Estimates for ideal, clean interfaces

* NdSe2(100) (P21/c) covered by MgS(100) (Fm-3m): ML-estimated r²SCAN+rVV10 separation work 0.42 J m⁻²